A fitted model's guesses for possibly hypothetical materials (not first-principles results):

Crystal & Symmetry & Theory & Shear modulus μ [GPa] \\
\hline
trigonal rubidium magnesium indium bromide RbMgInBr6 & P-31c & ML-r2SCAN+rVV10 & 7.4 \\